ML-r2SCAN+rVV10 gives monolayer PdS2 on Co(0001) an unrelaxed work of adhesion of 2.22 J m⁻².

ML-r2SCAN+rVV10 predicts that monolayer arsenene on NbC(100) has an unrelaxed work of adhesion of 0.82 J m⁻².

ML-r2SCAN+rVV10 predicts that 1L SnO supported on Pd (110) has an unrelaxed work of adhesion of 2.58 J m⁻².

ML-r2SCAN+rVV10 gives 1L HfSe$_2$ supported on Os (0001) an unrelaxed work of adhesion of 1.22 J m⁻².

ML-r2SCAN+rVV10 predicts that monolayer α-In2Se3 (octahedral In down) on VSe2 has an unrelaxed work of adhesion of 0.25 J m⁻².

ML-r2SCAN+rVV10 gives monolayer ZrSe2 on TiSe2 an unrelaxed work of adhesion of 0.25 J m⁻².

ML-r2SCAN+rVV10 gives 1L ZrNCl supported on PdBi$_2$ an unrelaxed work of adhesion of 0.29 J m⁻².

ML-r2SCAN+rVV10 predicts that 1L HfSe$_2$ supported on Ru (10$\bar{1}$1) has an unrelaxed work of adhesion of 1.45 J m⁻².

ML-r2SCAN+rVV10 gives 1L InSe supported on Ir (110) an unrelaxed work of adhesion of 2.06 J m⁻².

ML-r2SCAN+rVV10 predicts that 1L GaSe supported on TaS$_2$ has an unrelaxed work of adhesion of 0.26 J m⁻².

ML-r2SCAN+rVV10 predicts that 1L ZrNCl supported on AuIn$_2$ (111) has an unrelaxed work of adhesion of 0.29 J m⁻².

ML-r2SCAN+rVV10 gives 1L ZrS$_3$ supported on PdBi$_2$ an unrelaxed work of adhesion of 0.36 J m⁻².

ML-r2SCAN+rVV10 predicts that monolayer Sb2Te3 on PtTe has an unrelaxed work of adhesion of 0.34 J m⁻².

ML-r2SCAN+rVV10 predicts that 1L ZrS$_2$ supported on TiN (100) has an unrelaxed work of adhesion of 1.13 J m⁻².

ML-r2SCAN+rVV10 gives 1L HfS$_2$ supported on As (01$\bar{1}$2) an unrelaxed work of adhesion of 0.34 J m⁻².